La2GeCl2 (P-3m1)
functional: ML-r2SCAN+rVV10 shifted to the HSE06 gap
refractive index for 589 nm light polarised normal to the c axis: 2.37

Ba3N2 (I-42d)
functional: ML-r2SCAN+rVV10 shifted to the HSE06 gap
refractive index for 589 nm light polarised normal to the c axis: 3.21

PbGeO4 (I4_1md)
functional: ML-r2SCAN shifted to the HSE06 gap
refractive index for 589 nm light polarised normal to the c axis: 2.38

W2CeS8 (P-3m1)
functional: ML-r2SCAN+rVV10 shifted to the HSE06 gap
refractive index for 589 nm light polarised normal to the c axis: 3.95